CsNdO2 [R-3m], at 300 K / ML-r²SCAN / κ_L 5.1 W/m·K
Zn2Cr6SnHg3O25 [P1], at 300 K / ML-r²SCAN / κ_L 0.83 W/m·K
CsKCa6Ge2As2 [P2/m], at 300 K / ML-r²SCAN+rVV10 / κ_L 1.10 W/m·K
Zn12W11TeO48 [C2], at 300 K / ML-r²SCAN / κ_L 2.80 W/m·K
Zr2Pt2AlCu [I-42d], at 300 K / ML-r²SCAN / κ_L 5.7 W/m·K
YMgZnAlSe5 [P3m1], at 300 K / ML-r²SCAN / κ_L 5.3 W/m·K
Ca5(AsO4)3Br [P63/m], at 300 K / ML-r²SCAN / κ_L 1.14 W/m·K
Hf2FeRuS2 [I-42d], at 300 K / ML-r²SCAN / κ_L 9.2 W/m·K
GaRuTaO6 [P42nm], at 300 K / ML-r²SCAN / κ_L 10.8 W/m·K
K2Li2US4 [C2/m], at 300 K / ML-r²SCAN / κ_L 2.47 W/m·K
MgBa2F6 [P-31m], at 300 K / ML-r²SCAN / κ_L 1.82 W/m·K
MgBeO2 [Pna21], at 300 K / ML-r²SCAN / κ_L 24.4 W/m·K
Cs2ZrSe3 [Cmcm], at 300 K / ML-r²SCAN+rVV10 / κ_L 0.60 W/m·K
Ba7Ca8ZnO16 [P21], at 300 K / ML-r²SCAN / κ_L 1.28 W/m·K
CaLa2Ta2N6 [I4/mmm], at 300 K / ML-r²SCAN / κ_L 5.4 W/m·K
MgCdSi2Sb4 [I-4], at 300 K / ML-r²SCAN / κ_L 7.3 W/m·K